Estimated by a model fitted to DFT

## tetragonal Cs2HgO2(001) deposited on loellingite FeAs2(101)
estimated r2SCAN+rVV10 results
work of interfacial separation: 0.39 J/m^2

## I4/mmm SnF4(001) on R-3m NaLuS2(10-14)
estimated r2SCAN+rVV10 results
work of interfacial separation: 0.65 J/m^2

## P63mc Ru7B3(10-10) on I41md TaAs(001)
estimated r2SCAN+rVV10 results
work of interfacial separation: 5.48 J/m^2

## anti-ThCr2Si2-type Gd2BiO2(001) deposited on monoclinic As2Te3(001)
estimated r2SCAN+rVV10 results
remark: this method failed a lab check: work of separation
work of interfacial separation: 2.21 J/m^2

## Cu3Au(111)–Nb2C(01−11) interface
estimated r2SCAN+rVV10 results
remark: this method has passed no lab check, and failed one on pairs that react
work of separation (WoS): 3.05 J/m^2

## Pbcn Mo2C(010) on Pm-3m LuPd(110)
estimated r2SCAN+rVV10 results
work of interfacial separation: 3.38 J/m^2

## P63/mmc Ti3Al(20-21) on Cmcm InVO4(011)
estimated r2SCAN+rVV10 results
remark: this method failed a lab check: work of separation
work of interfacial separation: 3.28 J/m^2

## Cmcm LaRh(001) on P63/mmc V2AlC(0001)
estimated r2SCAN+rVV10 results
work of interfacial separation: 3.05 J/m^2

## cubic Ca(111) deposited on L12 ScRh3(110)
estimated r2SCAN+rVV10 results
work of interfacial separation: 3 J/m^2

## hexagonal Ni3N(10-11) deposited on cubic BaNbO3(100)
estimated r2SCAN+rVV10 results
work of interfacial separation: 2.93 J/m^2

## orthorhombic Ti9Se2(010) deposited on cubic MnO(100)
estimated r2SCAN+rVV10 results
remark: this method failed a lab check: work of separation
work of interfacial separation: 1.6 J/m^2

## Pm-3m TmAu(110) on P63/mmc InSe(0001)
estimated r2SCAN+rVV10 results
remark: this method failed a lab check: work of separation
work of interfacial separation: 1.13 J/m^2

## tetragonal MgSiAs2(101) deposited on cubic SrF2(110)
estimated r2SCAN+rVV10 results
work of interfacial separation: 0.68 J/m^2

## TiSi2(021) (Cmcm) deposited on rhombohedral Ba2NF(0001)
estimated r2SCAN+rVV10 results
remark: this method failed a lab check: work of separation
work of interfacial separation: 0.89 J/m^2

## tetragonal Sn(110) deposited on cuprite Cu2O(110)
estimated r2SCAN+rVV10 results
remark: this method failed a lab check: work of separation
work of interfacial separation: 1.63 J/m^2

## orthorhombic CoGe2(110) deposited on rutile IrO2(101)
estimated r2SCAN+rVV10 results
work of interfacial separation: 2.79 J/m^2

## D03 LaMg3(100) deposited on orthorhombic Y4C5(010)
estimated r2SCAN+rVV10 results
work of interfacial separation: 2 J/m^2

## Rh(111)–Na2O(111) interface
estimated r2SCAN+rVV10 results
remark: this method failed a lab check: a work of adhesion's change between two substrates
work of separation (WoS): 0.62 J/m^2

## tetragonal Cu2HgGeS4(001) deposited on tetragonal AlGaAs2(100) [zincblende (110)]
estimated r2SCAN+rVV10 results
work of interfacial separation: 0.59 J/m^2

## L10 NbIr(110) deposited on fcc Rh(110)
estimated r2SCAN+rVV10 results
work of interfacial separation: 5.58 J/m^2

## fcc Al(111) deposited on rhombohedral MgPSe3(0001)
estimated r2SCAN+rVV10 results
remark: this method failed a lab check: work of separation
work of interfacial separation: 0.35 J/m^2

## Fm-3m Co2MnGa(110) on F-43m TiNiSn(110)
estimated r2SCAN+rVV10 results
remark: this method failed a lab check: work of separation
work of interfacial separation: 4.29 J/m^2

## In(101)–Sb2O3(100) interface
estimated r2SCAN+rVV10 results
remark: this method failed a lab check: a work of adhesion's change between two substrates
work of separation (WoS): 0.23 J/m^2

## rhombohedral Bi2GeTe4(0001) deposited on rhombohedral NaNO3(0001)
estimated r2SCAN+rVV10 results
work of interfacial separation: 0.16 J/m^2

## Pd(001)–SrVO3(110) interface
estimated r2SCAN+rVV10 results
remark: this method has passed no lab check, and failed one on pairs that react
work of separation (WoS): 1.39 J/m^2

## C2/m TaAs2(20-1) on Pm-3m LaPb3(100)
estimated r2SCAN+rVV10 results
work of interfacial separation: 1.93 J/m^2

## L10 MnPt(110) deposited on cubic Li2AgSb(110)
estimated r2SCAN+rVV10 results
remark: this method failed a lab check: work of separation
work of interfacial separation: 2.2 J/m^2

## tetragonal TiAlN2(001) [rock salt (100)] deposited on tetragonal PdHg(101)
estimated r2SCAN+rVV10 results
work of interfacial separation: 2.28 J/m^2

## hexagonal Ru(10-10) deposited on C15 YPt2(110)
estimated r2SCAN+rVV10 results
work of interfacial separation: 3.96 J/m^2

## cubic Rb2O(111) deposited on rhombohedral RbHoS2(0001)
estimated r2SCAN+rVV10 results
work of interfacial separation: 0.6 J/m^2

## rhombohedral B6P(10-11) deposited on cubic LuNiSb(110)
estimated r2SCAN+rVV10 results
work of interfacial separation: 3.3 J/m^2

## R-3m PtCoO2(01-12) on P63/mmc YCuO2(11-20)
estimated r2SCAN+rVV10 results
remark: this method failed a lab check: work of separation
work of interfacial separation: 1.55 J/m^2